Predictions of a model fitted to DFT

tetragonal BiAs3PdRh2 (No. 99), Rh vacancy migration, path: the easiest
functional: ML-r²SCAN on a learned potential's paths
migration barrier: 2.11 eV

Pnma Co2Si(101) on I41/amd ScVO4(110)
functional: ML-r²SCAN+rVV10 with HSE06 band edges
remark: this method failed a lab check
electron barrier: 0.43 eV

trigonal Ca2MgF6 (No. 164), (01-12) facet, from the bulk band edges
functional: ML-r2SCAN
ionization energy: 8.64 eV

rhombohedral LaAlO3 (10-14) on SnO2 (100)
functional: ML-r²SCAN+rVV10 with HSE06 band edges
valence offset (film less substrate): 0.13 eV